Provenance: each value below was estimated by a machine-learned model emulating the named method, and none was calculated or measured. Some random noise has been added.

The ML-r2SCAN data give the segregation energy per atom (most stable interface position minus a position inside the semiconductor) for a substitutional C atom placed at the LaGe (relaxed from COD 7222537)-on-Si(110) interface (remark: an idealized interface) as about -1.5 eV.
The dopant segregation energy (positive if the dopant prefers the semiconductor interior to every interface site) that ML-r2SCAN assigns to interstitial Ag at the interface of ZrGa2 (relaxed from COD 1522709) on Ge(100) (remark: an idealized interface) is -2.4 eV.
The segregation energy per dopant atom for an extra Nb atom between lattice sites at the interface that Si(110) forms with TaV2 (remark: an idealized interface), according to ML-r2SCAN, is about -2.62 eV.
For reference, the ML-r2SCAN segregation energy (minimum dopant energy over interface sites minus its energy within the semiconductor) for Te substituting for Si at the interface between ZrGe2 and Si(100) (remark: an idealized interface) is about -1.87 eV.
Result for a single Sb atom replacing Ge at the Ge(110) face beneath a layer of VGe2 (remark: an idealized interface), ML-r2SCAN level, segregation energy: -1.3 eV.
Property: segregation energy (negative when the best interface site is more stable than a site inside the semiconductor); system: a single Ru interstitial where RhGe meets Ge(100) (remark: an idealized interface); ML-r2SCAN value: -2.88 eV.
The ML-r2SCAN interface segregation energy (lowest-energy interface site minus semiconductor bulk site) for a substitutional Se atom where Nb meets Si(110) (remark: an idealized interface) is -2.5 eV.
Based on ML-r2SCAN, the interface segregation energy (lowest-energy interface site minus semiconductor bulk site) for one Fe atom in an interstitial position where amorphous Ta0.6Si0.4O2.3 meets Si(100) (remark: an idealized interface; a learned potential made the glass) is estimated at 0.1 eV.
When the ZrNi2Si2/Si(100) heterointerface hosting the C_i defect (remark: an idealized interface) is treated with ML-r2SCAN, the interface segregation energy is -2.4 eV.
For an interstitial O atom at an interface site in the Re (hcp)/Si(111) stack (remark: an idealized interface), ML-r2SCAN gives the dopant segregation energy (positive if the dopant prefers the semiconductor interior to every interface site) as 0.0 eV.
Here the interface segregation energy (referenced to the dopant inside the semiconductor, negative if the best interface site attracts it) for an extra Ta atom between lattice sites at the junction of Pd2As (relaxed from COD 9012381) and Si(100) (remark: an idealized interface) is given by ML-r2SCAN as -1.7 eV.
For the solute segregation energy (energy with the dopant at its preferred interface site less that with it in the semiconductor) of Se on the Si sublattice at the junction of BaSi6 and Si(100) (remark: an idealized interface), ML-r2SCAN yields -3.28 eV.
The value we adopt for the ML-r2SCAN interface segregation energy (lowest-energy interface site minus semiconductor bulk site) of one Sb atom in place of a host Ge atom located at the Ge(100)/Ni3Ge boundary (remark: an idealized interface) is -1.17 eV.
ML-r2SCAN segregation energy per atom (most stable interface position minus a position inside the semiconductor) for the CuAl (relaxed from COD 9017528)/SiGe(110) heterointerface hosting one Co atom in an interstitial position (remark: an idealized interface): -2.45 eV.
The short answer is that the ML-r2SCAN minimum segregation energy (interface minus semiconductor interior, at the most favourable site) for the amorphous Y2O3/Si(100) interface with B substituting for Si (remark: an idealized interface; a learned potential made the glass) is -0.6 eV.
The ML-r2SCAN best-site segregation energy (interface minus semiconductor interior) for a single Ta interstitial at an interface site in the Mo/SiGe(100) stack (remark: an idealized interface) is -2.3 eV.
